Surrogate-model predictions

Compound & Symmetry & Case & Functional & Remark & Result \\
\hline
θ-Al2O3 & - & Te_O-H_i complex & ML-predicted HSE06 & shallow levels aren't counted & depth of the +4/+3 level below the CBM 6.54 eV \\
3C-SiC & F-43m & nearest-neighbor pair of a zirconium atom occupying a silicon site and boron on the silicon site & estimated HSE06 & shallow levels aren't counted & E_C − ε(0/-1) 1.69 eV \\